Output of a DFT surrogate for real and hypothetical materials (not simulated directly)

TaTl3Te3Se7 in I-43m was studied in ML-r2SCAN+rVV10 and r2SCAN, where its effective longitudinal optical phonon frequency equals 12.0 meV.
Be7Al8ReSi8N24 in P1 was studied in ML-r²SCAN, where its effective longitudinal optical phonon frequency equals 102.3 meV.
Within ML-r2SCAN+rVV10 and r2SCAN, Ge2Te2P2S9 in Cmmm is found to have an effective longitudinal optical phonon frequency of 30.7 meV.
Within ML-r²SCAN, KP5 in P21/m is found to have an effective longitudinal optical phonon frequency of 12.0 meV.